Task: estimate the ML-r²SCAN result for the Ga4 Ir3 Sr1 (001) surface (space group #123).
Answer: specific surface energy 1.05 J/m2

Task: estimate the ML-r²SCAN+U result for Au2 Mn1 O6 Zn1 (space group #15).
Answer: incompressibility 131 GPa

Q: What does ML-r²SCAN give for La2Pt2Te (space group R-3m)?
A: The electrical resistivity at 300 K is 62 uOhm cm.

Task: estimate the ML-r²SCAN result for Ti8CAs3S4 (space group R-3m).
Answer: Drude plasma frequency 2.76 eV